Machine-learning estimates for real and hypothetical materials.

1. Pd(111)/1L WSSe (Se side down) junction: ML-r²SCAN+rVV10 with HSE06 band edges (remark: this method failed a lab check) electron barrier 1.3 eV
2. VN(100)/1L GaS junction: ML-r²SCAN+rVV10 with HSE06 band edges (remark: this method failed a lab check) electron barrier 0.4 eV
3. monolayer GaSe on VS2: ML-r²SCAN+rVV10 with HSE06 band edges (remark: this method failed a lab check) electron barrier 2.1 eV
4. Tl(101̄0)/1L WS₂ junction: ML-r²SCAN+rVV10 with HSE06 band edges (remark: this method failed a lab check) electron barrier 0.3 eV
5. Re(101̄0)/1L ZrS₂ junction: ML-r²SCAN+rVV10 with HSE06 band edges (remark: this method failed a lab check) electron barrier 0.7 eV
6. monolayer WSe2 on Ag(111): ML-r²SCAN+rVV10 with HSE06 band edges (remark: this method failed a lab check) electron barrier 0.5 eV
7. TaN(100)/1L WSi₂N₄ junction: ML-r²SCAN+rVV10 with HSE06 band edges (remark: this method failed a lab check) electron barrier 0.1 eV
8. NbC(100)/1L SnO junction: ML-r²SCAN+rVV10 with HSE06 band edges (remark: this method failed a lab check) electron barrier 1.3 eV
9. Nb(110)/1L α-In₂Se₃ (octahedral In down) junction: ML-r²SCAN+rVV10 with HSE06 band edges (remark: this method failed a lab check) electron barrier 0.4 eV
10. Os(0001)/1L Bi₂Se₃ junction: ML-r²SCAN+rVV10 with HSE06 band edges (remark: this method failed a lab check) electron barrier -0.7 eV
11. monolayer MoTe2 on NbS2: ML-r²SCAN+rVV10 with HSE06 band edges (remark: this method failed a lab check) electron barrier 1.4 eV
12. Cu(111)/1L HfS₂ junction: ML-r²SCAN+rVV10 with HSE06 band edges (remark: this method failed a lab check) electron barrier 0.3 eV